Estimates, from a fitted model

For each compound: ML-estimated band gap [eV]; ML-estimated volume per atom V₀ [Å³]; ML-estimated Debye θ [K]
Ca3H12Ga2O12: 5.66 9.05 460
GaSbO2.4Se1.6: 2.41 20.5 230
Rb2Ho4Cu4S9: 2.03 21.6 270
CuC0.952S0.952Br0.04N0.96 (R3m, rhombohedral): 3.87 17.17 260
Sr3Ge(SbS4)2: 1.90 25.3 250
Cs2KAlCl6: 6.85 31.0 180
K3Bi2Br9: 2.63 35.9 130
Bi8.25Al0.75S6O7.5: 1.72 19.33 210